# Surrogate-model predictions for real and hypothetical materials (not first-principles results)

When Cs3DyZn3Ag2Se7 [Amm2] is calculated with ML-HSE06 (remark: 4f levels left out), the estimated energy gap is 2.40 eV.
We ran ML-r2SCAN on the (11-20) surface of La2LuCr2MoO9 [R3m, rhombohedral] and found that its hydrogen adsorption energy calculated with the r²SCAN functional is -0.79 eV.
When Ba0.5Sr0.5HfO3/K0.5Ag0.5Ta0.25Nb0.75O3 on SrTiO3(001) is calculated with an ML model of a dielectric-dependent hybrid + SOC (remark: this method failed a lab check), the valence band offset ΔE_v (positive if lower in K0.5Ag0.5Ta0.25Nb0.75O3) is -0.66 eV.
We ran ML-r2SCAN+rVV10 with HSE06 band edges on InGaP2(112) [zincblende (110)] covered by Co2FeGa(100) (remark: this method failed a lab check) and found that its n-SBH is 0.87 eV.
We ran ML-r2SCAN+rVV10 on Al(001)/CoSi(110) (FeSi structure) (remark: this method failed a lab check) and found that its reversible work per unit area to separate the interface into two free surfaces is 2.39 J m-2.
We ran ML-r2SCAN+rVV10 on melt-quenched amorphous Se50Bi38Ta12 (remark: a learned potential made the glass) and found that its E_form is -0.39 eV per atom.
We ran ML-r2SCAN with HSE06's shift on amorphous Hf82Al18 oxynitride with 16% N (remark: a learned potential made the glass; this method failed a lab check) and found that its estimated Tauc gap energy E_T is 4.19 eV.
We ran ML-r2SCAN on SrMgSn2Al [I-4m2, tetragonal] and found that its enthalpy of formation is -0.37 eV per atom.
When the point defect Vac_Ta^{0} in TaInHf3N5 [Cm, monoclinic] (Ta-rich) is calculated with ML-r2SCAN, the ΔE_f is 1.74 eV.
When Ca2La10Y3 [P213, cubic] is calculated with ML-r2SCAN, the shear modulus of elasticity is 14.6 GPa.
We ran ML-PBEsol on Ba2Sn21Rh7N8 [Pm-3m, cubic] and found that its electrical resistivity at 300 K is 106 μΩ-cm.
We ran ML-r2SCAN on Mg2FeIr2 [I4/mmm, tetragonal] and found that its ω_p is 3.66 eV.
We ran ML-r2SCAN on Y5BP6Os4 [P3m1] and found that its bulk modulus is 148 GPa.
When the (211) surface of antiperovskite Sr3GeO [Pnma, orthorhombic] (from the bulk band edges) is calculated with ML-HSE06, the IP is 2.05 eV.
When K2Sr22Si8O39 [P4/m] is calculated with ML-HSE06, the estimated energy gap is 4.95 eV.
When monolayer α-In2Se3 (tetrahedral In down) on a HfTe2 electrode is calculated with ML-r2SCAN+rVV10 with HSE06 band edges (remark: this method failed a lab check), the n-SBH is 0.91 eV.
When MgSO4 [C2/m] is calculated with ML-HSE06, the estimated energy gap is 7.72 eV.
We ran ML-r2SCAN+rVV10 on melt-quenched amorphous Ta2O5-WO3-Nb2O5 (molar ratio 45.2:41.3:13.5) (remark: a learned potential made the glass) and found that its mass density is 6.18 g/cm3.
When SrBi2P2 [P63/mmc, hexagonal] is calculated with ML-r2SCAN+rVV10, the bulk modulus is 45.4 GPa.
When the point defect Vac_Ir^{0} in Ba3IrZn2 [Pnma, orthorhombic] (Ir-rich) is calculated with ML-r2SCAN, the ΔE_f is 0.94 eV.
When the point defect Zr_H in AgSeH [Ama2, orthorhombic] is calculated with ML-DD-RSH-CAM (remark: further charges may be stable), the (1+/0) thermodynamic transition level above the valence band edge is 1.76 eV.
When the point defect Vac_O^{0} in RbLaSiO4 [P212121, orthorhombic] (O-rich) is calculated with ML-r2SCAN+U, the ΔE_f is 6.03 eV.
When the point defect Sr_O in Ba5Ga6O14 [P21/c, monoclinic] is calculated with ML-r2SCAN with HSE06 band edges (remark: further charges may be stable), the (0/1−) thermodynamic transition level above the valence band edge is 4.12 eV.
We ran ML-r2SCAN on a Pd3P/Ga2AsSb(001) Schottky contact and found that its interfacial energy γ is 0.32 J m-2.